Estimates from a network trained on simulations for materials that may not exist

When ordered GeSb0.5As0.5 (Cmmm) is calculated with ML-HSE06 hybrid DFT, the estimated band gap is 0.00 eV.
When Sr11InP9 (Iba2) is calculated with ML-HSE06 hybrid DFT, the estimated band gap is 1.97 eV.
We ran ML-HSE06 with spin–orbit coupling on Si0.0625Ge0.9375/Si0.15625Ge0.84375 on Si0.75Ge0.25(110) (remark: this method failed a lab check) and found that its hole barrier from the first layer into the second is 0.11 eV.
When amorphous SiO2/HfO2 with a mixed-oxide dipole layer (75% Sc, 25% C) is calculated with ML-r2SCAN meta-GGA (remark: a learned potential made the glass; this method failed a lab check; the HfO2 is largely crystalline), the threshold shift is -0.178 V.
When a (010)-oriented surface of MnCo6Al5 (Cmmm) is calculated with ML-RPBE, the adsorption energy of H by RPBE is -0.53 eV.
When a (312)-oriented surface of ordered In0.2Al0.8Sb (I-4) is calculated with ML-r2SCAN meta-GGA, the surface energy is 0.64 J/m2.
We ran ML-r²SCAN+rVV10 on K4CuTe3 (I4/mcm) and found that its shear modulus is 9.5 GPa.
When Au (111)/HfSi (111) is calculated with ML-r²SCAN+rVV10 (remark: this method failed a lab check), the work of separation is 2.67 J/m².
We ran ML-HSE06 hybrid DFT on O incorporated on the Te sublattice in BeAl4As4Te (Imm2) (remark: further charges may be stable) and found that its transition level above valence band (0/-1) is 1.69 eV.
We ran ML-r2SCAN meta-GGA on the CoPt–amorphous HfO2 interface, with 7 O/nm² at the interface (remark: a learned potential made the glass; this method failed a lab check) and found that its effective work function is 5.88 eV.
We ran ML-r²SCAN+rVV10 with HSE06 band edges on ZrSiSe/GaSe monolayer (remark: this method failed a lab check) and found that its electron barrier is 1.60 eV.
We ran ML-r2SCAN meta-GGA on a (01-18)-oriented surface of NbPd (R-3m) and found that its surface energy is 2.09 J/m2.